Machine-learning estimates for real and hypothetical materials.

Formula	Symmetry	Functional	Remark	Result
In4N5Y	Cmc2_1, No. 36	ML-r2SCANh	-	predicted E_g (with SOC) 1.30 eV
fcc Al(100)/orthorhombic SiSe2(110) interface	-	ML-r2SCAN+rVV10 with HSE06 band edges	this method failed a lab check	Schottky barrier Φ_p 2.17 eV
Al5AsBa5	P-6m2, No. 187	ML-r2SCAN meta-GGA	-	elastic stiffness constant C12 18 GPa
Ga(010) on top of Ti-terminated Ti2AlC(0001)	-	ML-r2SCAN+rVV10	-	interfacial distance 2.12 angstrom